These calculated values have been blurred a little, so none is exact

1. 4H-SiC (P63mc, No. 186), Si vacancy adjacent to a S atom occupying a C lattice site (V_Si–S_C): approximate HSE06 hybrid DFT (remark: S_C–v_Si can rearrange into a lower defect; v_Si can rearrange into a lower defect) E_bind (energy cost of separating the pair) for (S_C-V_Si)^+ formed from S_C^2+ + V_Si^- 3.92 eV
2. GaN, Mn atom occupying a Ga lattice site adjacent to a Li atom occupying a Ga lattice site (Mn_Ga–Li_Ga): approximate HSE06 hybrid DFT charge-state transition level (−/0) referenced to the VBM 0.65 eV
3. β-Ga2O3 (C2/m), Fe on Ga's site next to Zn on Ga's site: approximate HSE06 hybrid DFT E_bind (energy cost of separating the pair) for neutral pair from neutral constituents 0.13 eV
4. monoclinic HfO2 (P21/c, No. 14), La atom occupying a Hf lattice site adjacent to a C atom occupying an O lattice site (La_Hf–C_O): approximate HSE06 hybrid DFT E_bind (energy cost of separating the pair) for (C_O-La_Hf)^- formed from C_O^0 + La_Hf^- 1.01 eV
5. ZnTe, diffusion of interstitial K, singly positive: approximate r2SCAN meta-GGA (remark: The lowest form's or the saddle's largest moves, in the smaller cell and then in HSE06, add up to over 0.8 Å, so HSE06's value is less sure) energy barrier for three-dimensional migration 1.38 eV
6. bixbyite In2O3, Si atom occupying an In lattice site adjacent to a Si atom occupying an In lattice site (Si_In–Si_In): approximate HSE06 hybrid DFT charge-state transition level (2+/3+) referenced to the VBM -0.08 eV
7. 2H-MoS2 (P63/mmc, No. 194), Ta atom occupying a Mo lattice site adjacent to a Se atom occupying a S lattice site (Ta_Mo–Se_S): approximate HSE06 hybrid DFT E_bind (energy cost of separating the pair) for Fermi energy at mid-gap -0.09 eV
8. monoclinic ZrO2 (P21/c), Cl on O's site next to N on O's site: approximate HSE06 hybrid DFT E_bind (energy cost of separating the pair) for (Cl_O-N_O)^3+ formed from Cl_O^+ + N_O^2+ 0.92 eV
9. AlN, interstitial H atom adjacent to a Ti atom occupying an Al lattice site (H_i–Ti_Al): approximate HSE06 hybrid DFT E_bind (energy cost of separating the pair) for (Ti_Al-H_i)^2+ formed from Ti_Al^+ + H_i^+ -0.48 eV
10. CdTe, interstitial H atom adjacent to an interstitial H atom (H_i–H_i): approximate HSE06 hybrid DFT E_bind (energy cost of separating the pair) for (H_i-H_i)^0 formed from H_i^- + H_i^+ 2.64 eV
11. monoclinic ZrHfO4 (Pc, No. 7), W atom occupying a Hf lattice site adjacent to a La atom occupying a Zr lattice site (W_Hf–La_Zr), alloy with ordered site occupancy: approximate HSE06 hybrid DFT charge-state transition level (3−/2−) referenced to the VBM 4.6 eV
12. MgO, Ti atom occupying a Mg lattice site adjacent to a Na atom occupying a Mg lattice site (Ti_Mg–Na_Mg): approximate HSE06 hybrid DFT E_bind (energy cost of separating the pair) for (Na_Mg-Ti_Mg)^0 formed from Na_Mg^- + Ti_Mg^+ 0.69 eV
13. 2H-WSe2 (P63/mmc), Nb on W's site next to O on Se's site: approximate HSE06 hybrid DFT charge-state transition level (−/0) referenced to the VBM 0.19 eV
14. α-Al2O3 (R-3c, No. 167), interstitial H atom adjacent to a Zn atom occupying an Al lattice site (H_i–Zn_Al): approximate HSE06 hybrid DFT charge-state transition level (2−/0) under the CBM 1.71 eV
15. monoclinic ZnGaInO4 (P2/m, No. 10), Zn-on-Ga antisite defect adjacent to a Zn-on-Ga antisite defect (Zn_Ga–Zn_Ga), alloy with ordered site occupancy: approximate HSE06 hybrid DFT E_bind (energy cost of separating the pair) for Fermi energy at the valence band edge 0.26 eV
16. cassiterite (SnO2), N atom occupying an O lattice site adjacent to an Al atom occupying a Sn lattice site (N_O–Al_Sn): approximate HSE06 hybrid DFT (remark: Al_Sn–N_O(+3) has rearranged away from the named sites; N_O(+4) may not be converged; the host may rearrange around N_O(+4)) E_bind (energy cost of separating the pair) for (Al_Sn-N_O)^3+ formed from Al_Sn^- + N_O^4+ 3.75 eV
17. wurtzite ZnO (P63mc), Mg on Zn's site next to Sn on Zn's site: approximate HSE06 hybrid DFT E_bind (energy cost of separating the pair) for neutral pair from neutral constituents 0.28 eV
18. trigonal La2O3 (P-3m1, No. 164), diffusion of interstitial Mg, hexagonal, doubly positive: approximate r2SCAN meta-GGA (remark: The lowest form's or the saddle's largest moves, in the smaller cell and then in HSE06, add up to over 0.8 Å, so HSE06's value is less sure) Em in the (0 0 1) plane 0.93 eV
19. Si, interstitial H atom adjacent to substitutional Au (H_i–Au_Si): approximate HSE06 hybrid DFT charge-state transition level (2−/−) referenced to the VBM 1.06 eV
20. h-BN, N-on-B antisite defect adjacent to an Al atom occupying a B lattice site (N_B–Al_B): approximate HSE06 hybrid DFT E_bind (energy cost of separating the pair) for neutral pair from neutral constituents 0.3 eV
21. tetragonal TiSrO3, Sr vacancy adjacent to a Nb atom occupying a Ti lattice site (V_Sr–Nb_Ti): approximate HSE06 hybrid DFT (remark: sensitive to the host's soft mode; the perfect host can distort, which the reference lacks; the host may rearrange around Nb_Ti–v_Sr(+2); a lower state of Nb_Ti–v_Sr(+2) may be missing) charge-state transition level (−/2+) referenced to the VBM 0.55 eV
22. GaAs, diffusion of interstitial W, net charge 0: approximate HSE06 hybrid DFT (remark: At the highest saddle the closed shell isn't the lowest electronic state; If the spin changes on the way, to 2 unpaired electrons, the barrier in r2SCAN in the smaller cell could be as low as 1.54 eV) energy barrier for three-dimensional migration 2.01 eV
23. ZrSiO4 (I41/amd), O vacancy: approximate HSE06 hybrid DFT charge-state transition level (0/2+) under the CBM 3.29 eV